Estimates from a network trained on simulations for known or invented materials.

Compound & Functional & Remark & Work of separation [J/m²] \\
\hline
Cu(001) coating on baddeleyite-structured ZrO$_2$(001) & ML-r2SCAN+rVV10 & this method failed a lab check & 1.20 \\
NiAl(110) on Sc-ended ScB2(0001) (aluminium diboride structure) & ML-r2SCAN+rVV10 & this method failed a lab check & 3.33 \\
Cu(001) on ThO2(111) (fluorite structure) & ML-r2SCAN+rVV10 & this method failed a lab check & 1.02 \\
Zn(0001) on Si-ended CoSi(111) (FeSi structure) & ML-r2SCAN+rVV10 & this method failed a lab check & 2.10 \\
Ag(001) coating on Li$_2$SiO$_3$(100) & ML-r2SCAN+rVV10 & this method failed a lab check & 0.46 \\
Sb(0001) coating on Cu$_2$O(111) & ML-r2SCAN+rVV10 & this method failed a lab check & 0.77 \\
Rh(001) on TaN-ended Ta2N(−12−11) (ε-Fe2N structure) & ML-r2SCAN+rVV10 & this method failed a lab check & 5.33 \\
Pt(001) coating on S-terminated Ti$_2$SC(0001) & ML-r2SCAN+rVV10 & this method failed a lab check & 2.35 \\
NiAl(110) coating on Al-terminated Ta$_2$AlC(0001) & ML-r2SCAN+rVV10 & this method failed a lab check & 3.23 \\
TiAl(101) coating on Ru-terminated RuSi(111) & ML-r2SCAN+rVV10 & this method failed a lab check & 3.63 \\
Cu(001) on CaMoO4(112) (scheelite structure) & ML-r2SCAN+rVV10 & this method failed a lab check & 0.79 \\
TiN(001) coating on La$_2$SiO$_5$($\bar{1}$01) & ML-r2SCAN+rVV10 & this method failed a lab check & 1.07 \\
Ni(001) coating on BaF$_2$(111) & ML-r2SCAN+rVV10 & this method failed a lab check & 0.68 \\
Cu(111) coating on Sr-terminated SrHfO$_3$(010) & ML-r2SCAN+rVV10 & this method failed a lab check & 0.93 \\
Mo(110) on BaSO4(001) (baryte structure) & ML-r2SCAN+rVV10 & this method failed a lab check & 0.62 \\
Mo(110) coating on ε-TaN-structured TaN(10$\bar{1}$1) & ML-r2SCAN+rVV10 & this method failed a lab check & 4.12 \\
Al(111) coating on LaInO$_3$(001) & ML-r2SCAN+rVV10 & this method failed a lab check & 1.81 \\
Ca(001) coating on Sr-terminated SrHfO$_3$(010) & ML-r2SCAN+rVV10 & this method failed a lab check & 0.96 \\
Mg(0001) coating on Si$_2$N$_2$O(010) & ML-r2SCAN+rVV10 & this method failed a lab check & 1.83 \\
TiN(001) coating on KCl(001) & ML-r2SCAN+rVV10 & this method failed a lab check & 0.30 \\
Ir(001) coating on TaB(111) & ML-r2SCAN+rVV10 & this method failed a lab check & 5.79 \\
Fe(110) coating on WSi$_2$(001) & ML-r2SCAN+rVV10 & this method failed a lab check & 4.29 \\
Pb(111) coating on rock salt-structured TaN(110) & ML-r2SCAN+rVV10 & this method failed a lab check & 1.98 \\
Ag(111) coating on NiSi(210) & ML-r2SCAN+rVV10 & this method failed a lab check & 2.26 \\
Hf(0001) on SiO2(001) (α-cristobalite structure) & ML-r2SCAN+rVV10 & this method failed a lab check & 3.06 \\
Mo(110) on MoSi-ended Mo5Si3(110) (W5Si3 structure) & ML-r2SCAN+rVV10 & this method failed a lab check & 4.87 \\
Ca(111) coating on Li$_2$SiO$_3$(100) & ML-r2SCAN+rVV10 & this method failed a lab check & 0.51 \\
Ta(110) coating on C-terminated WC(0001) & ML-r2SCAN+rVV10 & this method failed a lab check & 6.59 \\
Cd(0001) coating on polar orthorhombic hafnia-structured HfO$_2$(210) & ML-r2SCAN+rVV10 & this method failed a lab check & 0.74 \\
Ag(111) coating on B-terminated ReB$_2$(0001) & ML-r2SCAN+rVV10 & this method failed a lab check & 1.65 \\
Tl(0001) coating on BeAl$_2$O$_4$(100) & ML-r2SCAN+rVV10 & this method failed a lab check & 0.95 \\
Pb(111) coating on Mg$_2$SiO$_4$(100) & ML-r2SCAN+rVV10 & this method failed a lab check & 0.55 \\